These calculated values have been blurred a little, so none is exact

monoclinic HfO2 (P21/c, #14), tin dopant on a hafnium site complexed with a carbon dopant on an oxygen site | approximate HSE06 | ε(+2/-2) − Ev 3.03 eV
4H-CSi (P63mc, #186), carbon-on-silicon antisite defect complexed with an aluminum dopant on a silicon site | approximate HSE06 | acceptor ionization energy (0/-1) 0.28 eV